Surrogate-model predictions

ML-r2SCAN+rVV10 run on film of hexagonal Mg (10-11) on β-Mo2N (100) finished: interface separation energy = 2.56 J m⁻²
ML-r2SCAN+rVV10 run on film of hexagonal LaCu2 (0001) on chalcopyrite AgAlTe2 (101) (remark: this method failed a lab check: work of separation) finished: interface separation energy = 1.49 J m⁻²
ML-r2SCAN+rVV10 run on Fm-3m Au(100) on F-43m AlSb(111)B (remark: this method failed a lab check: work of separation) finished: interface separation energy = 1.87 J m⁻²
ML-r2SCAN+rVV10 run on film of cubic PbTe (111) on TiSi2-type RuAl2 (001) finished: interface separation energy = 1.01 J m⁻²
ML-r2SCAN+rVV10 run on P63/mmc Ta2GaC(0001) on P-3m1 Sb2Te(0001) finished: interface separation energy = 1.95 J m⁻²
ML-r2SCAN+rVV10 run on film of orthorhombic P (010) on α-SrTa2O6 (100) finished: interface separation energy = 0.37 J m⁻²
ML-r2SCAN+rVV10 run on film of tetragonal TaP (103) on C15 ScNi2 (110) finished: interface separation energy = 3.61 J m⁻²
ML-r2SCAN+rVV10 run on film of cementite-type Cr3C (001) on trigonal SiO2 (01-11) (remark: this method failed a lab check: work of separation) finished: interface separation energy = 2.62 J m⁻²
ML-r2SCAN+rVV10 run on film of bcc Mo (110) on tetragonal NbTe4 (110) finished: interface separation energy = 2.31 J m⁻²
ML-r2SCAN+rVV10 run on film of hexagonal Cr2AlC (0001) on trigonal CaZn2As2 (0001) (remark: this method failed a lab check: work of separation) finished: interface separation energy = 2.62 J m⁻²
ML-r2SCAN+rVV10 run on Cmcm InVO4(010) on I41/a BaMoO4(101) finished: interface separation energy = 0.57 J m⁻²
ML-r2SCAN+rVV10 run on I-42d ZnSnP2(100) on Pm-3m ScF3(100) finished: interface separation energy = 0.69 J m⁻²
ML-r2SCAN+rVV10 run on film of cubic ScPtSb (110) on chalcopyrite AgInTe2 (110) finished: interface separation energy = 1.46 J m⁻²
ML-r2SCAN+rVV10 run on Pnma LaAsTe(100) on I-42d MgGeP2(110) finished: interface separation energy = 0.83 J m⁻²
ML-r2SCAN+rVV10 run on film of orthorhombic Ag3Sn (100) on MAX-phase Ti2AlN (0001) finished: interface separation energy = 3.65 J m⁻²
ML-r2SCAN+rVV10 run on film of cubic HfC (100) on hexagonal Tm (0001) finished: interface separation energy = 2.72 J m⁻²